## orthorhombic Sr<sub>4</sub>U<sub>4</sub>SiAg<sub>2</sub> (Imm2)
ML-r²SCAN results
plasma energy: 1.43 eV

## trigonal MnMo<sub>2</sub>OS<sub>2</sub> (P3m1)
ML-r2SCAN+rVV10 results
plasma energy: 1.83 eV

## Rh12Cu4C (P4/mmm)
ML-r²SCAN results
plasma energy: 4.94 eV

## orthorhombic CoInSe (Pmn2<sub>1</sub>)
ML-r²SCAN results
plasma energy: 1.06 eV

## orthorhombic ZnIrNi (Fdd2)
ML-r²SCAN results
plasma energy: 2.99 eV

## monoclinic Ta<sub>2</sub>TmYB<sub>8</sub> (Pm)
ML-r²SCAN results
plasma energy: 3.47 eV

## rhombohedral Ir<sub>9</sub>La<sub>2</sub>Ca (R-3m)
ML-r²SCAN results
plasma energy: 2.91 eV

## MoNb5C6 (P-4m2)
ML-r²SCAN results
plasma energy: 5.59 eV